Machine-learning estimates, not calculations

According to ML-estimated HSE06, tellurium at an oxygen site beside strontium replacing a hafnium atom in o-HfO2 in Pca21 has a binding energy (positive if they attract) (between neutral defects) of 3.06 eV.
According to ML-HSE06, a nearest-neighbor pair of S at a Si site and Ag replacing a C atom in 4H-SiC has a binding energy of the pair in charge state +2 of 1.75 eV.
At the estimated HSE06 level, the Be_i defect immediately neighbouring Mg occupying one Al site in α-Al2O3 shows an energy lowering upon pairing, Mg_Al(-1) + Be_i(0) → Mg_Al–Be_i(-1) of 0.16 eV.
At the ML-HSE06 level, a Na interstitial beside interstitial H in diamond cubic Si shows a E_B (neutral) of 1.5 eV.